Within ML-DFT-r2SCAN, Hf5Sn3 on Si(110), with segregated Sr is found to have a γ_int of 0.19 J m-2.
Within ML-DFT-r2SCAN, the interface between ScRe₂ and AlN (0001) is found to have a γ_int of 1.83 J m-2.
Within ML-DFT-r2SCAN, the interface between HfGe₂ and β-Ga₂O₃ (2̄01) is found to have a γ_int of -2.29 J m-2.
Within ML-DFT-r2SCAN, the interface between Ru₂Si and BeTe (001) is found to have a γ_int of 1.36 J m-2.